Crystal; Space group; Method; E_coh per atom [eV per atom]
monoclinic Mo4 Nb3 Ta4; C2/m; ML-r2SCAN meta-GGA; 6.81
tetragonal Cu4 Ga3 V1; P4/mmm; ML-r2SCAN meta-GGA; 3.64
monoclinic Ta3 Zn2; P2_1; ML-r2SCAN meta-GGA; 5.48
monoclinic Ba3 Bi1 C2 O12 Y1; C2; ML-r2SCAN meta-GGA; 5.73
hexagonal Al6 Pa1 Ta2 Zn1; P-6m2; ML-r2SCAN meta-GGA; 4.80
cubic Au1 Co2 Mg1; Fm-3m; ML-r2SCAN meta-GGA; 3.54
Ge6SnTe8; Cm; ML-r2SCAN+rVV10; 3.22
tetragonal Co2 In1 Ta1; I4/mmm; ML-r2SCAN meta-GGA; 5.06
monoclinic C2 N1 O2 Sr6; C2/m; ML-r2SCAN meta-GGA; 4.52
orthorhombic Au1 Nb1 Ru1; Pmma; ML-r2SCAN meta-GGA; 5.64
triclinic Br1 Ca1 Cl4 F4 Rb3 Re1; P-1; ML-r2SCAN+rVV10; 4.11
tetragonal Cd12 Sc1 Y3; P4/mmm; ML-r2SCAN meta-GGA; 2.12
LiCr2Te4; P2/m; ML-r2SCAN meta-GGA; 3.12
orthorhombic Al1 Si3; Cmce; ML-r2SCAN meta-GGA; 4.25
Sr2Ca4Si9Pt3; P6/mmm; ML-r2SCAN meta-GGA; 4.75
monoclinic Ag1 Ba1 La1 S3; C2/m; ML-r2SCAN+rVV10; 5.07
Am4Hf3Mg2Mo2N13; Pm; ML-r2SCAN meta-GGA; 5.65
triclinic Al1 Bi4 O16 P1 U1; P-1; ML-r2SCAN+rVV10; 4.91
RbGaC9Te2; P2/m; ML-r2SCAN+rVV10; 6.23
trigonal Au2 Pt7; P-31m; ML-r2SCAN meta-GGA; 5.11
monoclinic Mg1 O5 Zr2; P2_1; ML-r2SCAN meta-GGA; 6.94
SrHfPdIr2; I-4m2; ML-r2SCAN meta-GGA; 5.99
triclinic Ag1 Ca7 Cu6 N4 O12; P1; ML-r2SCAN+rVV10; 4.79
monoclinic Ca6 Cd3 Mg3 Sb8; C2; ML-r2SCAN meta-GGA; 2.94